triclinic Li3Al9V6Cr8O36 (P-1), calculated at 300 K
functional: ML-r²SCAN+U
κL (isotopically pure): 12.8 W/(m K)

hexagonal LiCuSi2Te2Se (P63mc)
functional: ML-HSEsol
formation enthalpy: -0.35 eV per atom

orthorhombic CaMnSiS4 (Pmn21)
functional: ML-r2SCAN
shear elastic modulus: 20.0 GPa

Pb3Ta on amorphous ZrO2
functional: ML-r2SCAN
remark: a learned potential made the glass
rigid work of separation: 0.37 J m⁻²

1L-PtSe2 in contact with Ni (110)
functional: ML-r²SCAN+rVV10 with HSE06 band edges
remark: this method failed a lab check
n-type Schottky barrier height: 1.10 eV

As-Te-La-Se glass (29 at.% Te, 22 at.% La and 16 at.% Se, balance As)
functional: ML-r²SCAN with HSE06's shift
remark: a learned potential made the glass; this method failed a lab check
estimated Tauc band gap: 1.24 eV

monoclinic SrZnSn2N4 (C2/c)
functional: ML-r2SCAN
shear elastic modulus: 59 GPa

triclinic Sr7Y6Tl2Cu2F37 (P-1)
functional: ML-r2SCAN
B0: 59 GPa

tetragonal Tb2GaB10 (I-4m2)
functional: ML-r2SCAN
B0: 168 GPa

hexagonal yttrium (P6/mmm), dilute Al dopant
functional: ML-r2SCAN
heat of solution with respect to the pure elemental solute: -0.74 eV

amorphous Al46La29Y25 oxide
functional: ML-r2SCAN
remark: a learned potential made the glass
estimated energy gap including band tails: 4.13 eV

A15 tungsten, dilute Cu dopant
functional: ML-r2SCAN
heat of solution with respect to the pure elemental solute: 1.23 eV